Estimates, from a fitted model

Columns: ML-estimated longitudinal wave velocity [km/s]; ML-estimated Young's modulus [GPa]; ML-estimated linear thermal expansion coefficient [10⁻⁶/K]; ML-estimated shear modulus [GPa]
F<sub>2</sub> 2.49 9 44 3.52
Zr<sub>2</sub>H<sub>6</sub>C<sub>6</sub>Se 4.39 43 19 17.1
Cs<sub>6</sub>RbInAg<sub>3</sub>I<sub>13</sub> 2.02 14 36 5.3
VGeTe<sub>3</sub> 2.96 45 13 17.8
LiGa(SO4)2 5.4 79 14 32.9
Sr(HO)2 4.34 48 14 19.6
K<sub>0.5</sub>Cs<sub>0.5</sub>F 3.46 35 33 13.4
Cd<sub>2</sub>Br<sub>2</sub>O 3.00 34 18 12.5